# Values estimated by a neural network for materials that may not exist

With ML-DD-RSH-CAM, we obtain for the point defect F_S in Rb2S2 in P-62m, hexagonal (remark: further charges may be stable) an E(+/0) - E_VBM of 1.60 eV. With ML-DFT-HSE06, we obtain for the (1 3 0) surface of Bi3FeO6 in Cmc21, orthorhombic (from the bulk band edges) an ionization potential of 5.80 eV.